Values estimated by a neural network for real and hypothetical materials.

[ML-DFT-HSE06] rhombohedral RbTmO2 in R-3m, rhombohedral, point defect Th_Tm (remark: further charges may be stable; 4f levels left out): acceptor level (1−/0) below Ec = 0.01 eV
[ML-r2SCAN with HSE06 band edges] monoclinic SrZn2(AsO4)2 in P21/c, monoclinic, point defect N_O (remark: further charges may be stable): acceptor level (1−/0) below Ec = 2.21 eV
[ML-DFT-HSE06] Sr3Ga2P4 in C2/c, Fe on Ga's site (remark: further charges may be stable): acceptor level (1−/0) below Ec = 1.05 eV
[ML-r2SCAN with HSE06 band edges] tetragonal MgP2 in P43212, tetragonal, point defect Se_P (remark: further charges may be stable): acceptor level (1−/0) below Ec = 0.56 eV
[ML-r2SCAN with HSE06 band edges] CsCa2Nb3O10 in P21/c, interstitial Nb (remark: further charges may be stable): acceptor level (1−/0) below Ec = 0.10 eV
[ML-r2SCAN with HSE06 band edges] triclinic RbSbBrF3 in P-1, triclinic, point defect Br_i (remark: further charges may be stable): acceptor level (1−/0) below Ec = 3.15 eV
[ML-DFT-HSE06] rhombohedral InGeSe in R-3m, rhombohedral, point defect Sb_Se (remark: further charges may be stable): acceptor level (1−/0) below Ec = 0.72 eV
[ML-DFT-HSE06] tetragonal BeZnSi2As4 in I-4, tetragonal, point defect Ba_Be (remark: further charges may be stable): acceptor level (1−/0) below Ec = 0.04 eV
[ML-DFT-HSE06] beta-SiB3, point defect Cr_Si (remark: further charges may be stable): acceptor level (1−/0) below Ec = 0.66 eV
[ML-r2SCAN+rVV10 with HSE06 band edges] tetragonal ZrNCl in P4/nmm, tetragonal, point defect Zr_i (remark: further charges may be stable): acceptor level (1−/0) below Ec = 0.23 eV
[ML-DFT-HSE06] tetragonal Cd3In2O6 in I4/mmm, tetragonal, point defect N_O (remark: further charges may be stable): acceptor level (1−/0) below Ec = 0.19 eV
[ML-DFT-HSE06] tetragonal ordered CdTe0.5Se0.5 in I-42d, tetragonal, point defect C_Se (remark: further charges may be stable): acceptor level (1−/0) below Ec = 0.94 eV
[ML-r2SCAN with HSE06 band edges] cubic ZrAgIn in F-43m, cubic, point defect Vac_In (remark: further charges may be stable): acceptor level (1−/0) below Ec = 0.08 eV
[ML-DFT-HSE06] monoclinic LuSc3Mo4N12 in C2/c, monoclinic, point defect C_N (remark: further charges may be stable): acceptor level (1−/0) below Ec = 1.76 eV
[ML-DFT-HSE06] CaCN2 in R-3m, S on N's site (remark: further charges may be stable): acceptor level (1−/0) below Ec = 1.90 eV
[ML-DFT-HSE06] triclinic ordered CaZr0.5Ti0.5SiO5 in P-1, triclinic, point defect Mn_Zr (remark: further charges may be stable): acceptor level (1−/0) below Ec = 2.66 eV